formula & space group & system & functional & result \\
\hline
Cu4 Pt1 Zn4 & #139 & - & ML-DFT (r2SCAN) & C33 172 GPa \\
Al2 As5 & #163 & - & ML-r2SCAN+rVV10 and r2SCAN & total infrared intensity 1610 km/mol \\
MgGaO(BO3) & Pmc21 & - & ML-DFT (r2SCAN) & energy spacing of the two uppermost valence bands 0.003 eV \\
Bi$_2$(SO$_4$)$_3$ (bismuth sulfate) & #65 & - & ML-r2SCAN shifted to the HSE06 gap & long-wavelength birefringence 0.0173 \\
AlVSO6 & P42nm & - & ML-r2SCAN+U & average sound velocity 5.97 km s⁻¹ \\
Ag9 Cu4 Ge3 Sr4 Y12 & #25 & - & ML-DFT (r2SCAN) & transverse contraction ratio 0.321 \\
Cu3SiS4 & Pmn21 & - & ML-DFT (r2SCAN) & imaginary dielectric function ε$_2$ (interband only) at 5 eV 6.38 \\
As3 Ca2 O2 Sc4 & #139 & - & ML-DFT (r2SCAN) & imaginary dielectric function ε$_2$ (interband only) at 3 eV 5.50 \\
α-ZnAl$_2$S$_4$(100) with a cubic BeSe(100) overlayer & - & - & ML-r2SCAN+rVV10 & interfacial dipole shift 0.16 eV \\
Cl3 I4 Nb3 Se1 & #156 & - & ML-r2SCAN+rVV10 shifted to the HSE06 gap & long-wavelength limit of the optical refractive index n$_∞$ 2.73 \\
Cu1 Gd1 K1 O3 & #12 & - & ML-r2SCAN+rVV10 & phonon free energy F$_{ph}$(200 K) 36.0 meV per atom \\
Ca9 La1 Sr2 & #166 & - & ML-DFT (r2SCAN) & volume-normalized absorption cross section of a small nanosphere in water (400–700 nm) 61.8 μm²/μm³ \\
Ba1 P2 Se2 & #194 & - & ML-DFT (r2SCAN) & effective mass of the hole polaron 0.66 mₑ \\
O1 Pt1 Sc3 & #167 & - & ML-DFT (r2SCAN) & lowest free-carrier plasma energy 2.48 eV \\
Be3MnFe8S16 & P-4m2 & at 300 K & ML-r2SCAN+U & median phonon MFP for thermal transport 118 nm \\
Cd2 S3 Te1 Zn2 & #5 & - & ML-r2SCAN+rVV10 and r2SCAN & max. piezo charge constant d (shear mode) 6.6 pC/N \\